Estimated by a model fitted to DFT

1. hexagonal Ru(0001)/bcc Nb(100): estimated r2SCAN+rVV10 work of interfacial separation 5.05 J/m^2
2. marcasite-type CuSe<sub>2</sub>(101)/L21 Co<sub>2</sub>FeAl(100): estimated r2SCAN+rVV10 work of interfacial separation 3.21 J/m^2
3. B2 VTc(111)/fcc Au(100): estimated r2SCAN+rVV10 work of interfacial separation 3.54 J/m^2
4. cubic Fe(110)/tetragonal CdSnP<sub>2</sub>(100): estimated r2SCAN+rVV10 (remark: this method failed a lab check: work of separation) work of interfacial separation 2.45 J/m^2
5. trigonal PtSe<sub>2</sub>(0001)/monoclinic TaSb<sub>2</sub>(10-1): estimated r2SCAN+rVV10 work of interfacial separation 0.39 J/m^2
6. Fm-3m TaN(100) on Im-3m Nb(110): estimated r2SCAN+rVV10 work of interfacial separation 3.43 J/m^2
7. rhombohedral Ti<sub>5</sub>Al<sub>2</sub>C<sub>3</sub>(0001)/orthorhombic CaSO<sub>4</sub>(001): estimated r2SCAN+rVV10 (remark: this method failed a lab check: work of separation) work of interfacial separation 0.92 J/m^2
8. V<sub>2</sub>C(110) (ζ-Fe2N structure)–Os(0001) interface: estimated r2SCAN+rVV10 (remark: this method has passed no lab check, and failed one on pairs that react) work of separation (WoS) 5.27 J/m^2
9. KBr(110) (rock salt structure)–Ag(111) interface: estimated r2SCAN+rVV10 (remark: this method failed a lab check: a work of adhesion's change between two substrates) work of separation (WoS) 0.41 J/m^2
10. tetragonal Ta<sub>5</sub>Ge<sub>3</sub>(110)/cubic CdSe(110): estimated r2SCAN+rVV10 (remark: this method failed a lab check: work of separation) work of interfacial separation 1.97 J/m^2
11. tetragonal Ta<sub>2</sub>B(101)/fcc Rh(110): estimated r2SCAN+rVV10 work of interfacial separation 5.81 J/m^2
12. orthorhombic CrB(111)/chalcopyrite MgGeP<sub>2</sub>(110): estimated r2SCAN+rVV10 (remark: this method failed a lab check: work of separation) work of interfacial separation 2.06 J/m^2
13. ferroelectric orthorhombic HfO<sub>2</sub>(110)/cubic BaTe(100): estimated r2SCAN+rVV10 work of interfacial separation 1.24 J/m^2
14. hexagonal MnBi(10-10)/orthorhombic Mo<sub>2</sub>C(101): estimated r2SCAN+rVV10 work of interfacial separation 2.63 J/m^2
15. orthorhombic NbB(010)/hexagonal HfB<sub>2</sub>(10-11): estimated r2SCAN+rVV10 work of interfacial separation 4.22 J/m^2
16. C40 TaGe<sub>2</sub>(10-10)/tetragonal AlInAs<sub>2</sub>(112) [zincblende (110)]: estimated r2SCAN+rVV10 (remark: this method failed a lab check: work of separation) work of interfacial separation 1.46 J/m^2